Approximate values from a learned model for known or invented materials

When KSi2As2 (space group Immm) is calculated with ML-r2SCANh (remark: without LO-TO splitting), the highest-frequency Γ mode without LO–TO splitting is 472 cm-1. We ran ML-DFT-r2SCAN on scandium zirconium silver nitride (Sc2ZrAgN) (space group P4/mmm) and found that its modulus of rigidity is 82 GPa. We ran ML-r2SCAN+rVV10 on a-Si27.4Y12.3O34.4N25.9 (remark: a learned potential made the glass) and found that its modulus of elasticity is 130 GPa. We ran ML-DFT-r2SCAN on barium strontium scandium selenide (Ba6SrSc30Se40) (space group C2/c) and found that its modulus of rigidity is 37 GPa.